Output of a DFT surrogate for possibly hypothetical materials (not calculations).

ML-r2SCAN meta-GGA predicts that the monoclinic sodium magnesium cobalt hydride NaMgCoH$_{6}$ (011) surface in Cc has an ionisation energy of 4.62 eV. ML-r2SCAN meta-GGA gives the monoclinic magnesium aluminum bromide MgAlBr$_{5}$ (10$\bar{2}$) surface in P2$_{1}$/c an ionisation energy of 7.43 eV. ML-r2SCAN meta-GGA gives the (110) surface of HgCl2 in P42/nmc an ionisation energy of 7.63 eV. ML-r2SCAN meta-GGA predicts that the (010) surface of CaLu2HfSe6 in C2 has an ionisation energy of 5.80 eV. ML-r2SCAN meta-GGA predicts that the orthorhombic actinium aluminum nitride AcAlN$_{2}$ (100) surface in Pmmn has an ionisation energy of 3.28 eV. ML-r2SCAN+rVV10 predicts that the (11-20) surface of Cd3Ga2S6 in R3 has an ionisation energy of 6.38 eV. ML-r2SCAN meta-GGA predicts that the tetragonal potassium calcium tin sulfide K$_{2}$CaSnS$_{4}$ (102) surface in I$\bar{4}$2m has an ionisation energy of 4.77 eV. ML-r2SCAN meta-GGA gives the trigonal cobalt iron oxide Co$_{2}$Fe$_{4}$O$_{9}$ (0001) surface in P$\bar{3}$c1 an ionisation energy of 5.09 eV. ML-r2SCAN+rVV10 predicts that the orthorhombic barium magnesium zinc selenide BaMg$_{2}$ZnSe$_{4}$ (201) surface in Cmcm has an ionisation energy of 5.08 eV. ML-r2SCAN meta-GGA gives the orthorhombic cesium silver hafnium selenide CsAgHfSe$_{3}$ (130) surface in Cmcm an ionisation energy of 4.46 eV. ML-r2SCAN+rVV10 gives the (001) surface of NaSbBr4 in P2/m an ionisation energy of 6.76 eV. ML-r2SCAN+U+rVV10 predicts that the (001) surface of CuVO4 in Imma has an ionisation energy of 8.13 eV. ML-r2SCAN+rVV10 predicts that the monoclinic CdCa$_{4}$HO$_{4}$N$_{3}$·2H$_{2}$O (100) surface in P2$_{1}$/c has an ionisation energy of 4.65 eV. ML-r2SCAN meta-GGA gives the tetragonal rhodium cadmium oxide Rh$_{2}$CdO$_{4}$ (001) surface in I4/mmm an ionisation energy of 3.96 eV. ML-r2SCAN+rVV10 gives the (010) surface of C9H9ClO in Fdd2 an ionisation energy of 5.34 eV. ML-r2SCAN meta-GGA gives the (210) surface of BaCaSi4 in Pnma an ionisation energy of 3.79 eV.